# Values estimated by a neural network for materials that may not exist (not first-principles results)

Calculations on a film of cubic NbN(100) on hexagonal SrAgP(10-10) with ML-r2SCAN+rVV10 with HSE06 band edges (remark: this method failed a lab check) yield an electron barrier of 0.62 eV.
With ML-r2SCAN+rVV10 with HSE06 band edges, we obtain for P63/mmc Ti2AlN(0001) on P63/mmc CaIn2P2(10-10) (remark: this method failed a lab check) an electron barrier of 1.36 eV.
With ML-r2SCAN+rVV10 with HSE06 band edges, we obtain for a film of orthorhombic ScGe2(021) on SiO2(001) [P41212] (remark: this method failed a lab check) an electron barrier of 3.06 eV.
With ML-r2SCAN+rVV10 with HSE06 band edges, we obtain for Fddd TiGe2(111) on Fm-3m NaBr(100) (remark: this method failed a lab check) an electron barrier of 2.78 eV.
With ML-r2SCAN+rVV10 with HSE06 band edges, we obtain for a film of body-centered tetragonal In(001) on cubic GeTe(100) (remark: this method failed a lab check) an electron barrier of 0.26 eV.
With ML-r2SCAN+rVV10 with HSE06 band edges, we obtain for a film of α-Al(111) on cubic C(110) (remark: this method failed a lab check) an electron barrier of 4.34 eV.
Calculations on a film of tetragonal TiSb2(112) on hexagonal CdS(11-20) with ML-r2SCAN+rVV10 with HSE06 band edges (remark: this method failed a lab check) yield an electron barrier of 0.23 eV.
With ML-r2SCAN+rVV10 with HSE06 band edges, we obtain for a film of cubic ZrIr3(110) on cubic SiGe(110) (remark: this method failed a lab check) an electron barrier of 0.79 eV.
Calculations on a film of AlB2-type YSi2(10-10) on tetragonal BaTiO3(100), coincidence cell 2 with ML-r2SCAN+rVV10 with HSE06 band edges (remark: this method failed a lab check) yield an electron barrier of 0.21 eV.
Calculations on a film of hexagonal TiSe(10-10) on rhombohedral CaPdF6(01-12) with ML-r2SCAN+rVV10 with HSE06 band edges (remark: this method failed a lab check) yield an electron barrier of 0.94 eV.
With ML-r2SCAN+rVV10 with HSE06 band edges, we obtain for a film of cubic FeCo(110) on rhombohedral NiTiO3(0001) (remark: this method failed a lab check) an electron barrier of 1.42 eV.
With ML-r2SCAN+rVV10 with HSE06 band edges, we obtain for a film of tetragonal MnIr(112) on rhombohedral SbI3(0001) (remark: this method failed a lab check) an electron barrier of 0.48 eV.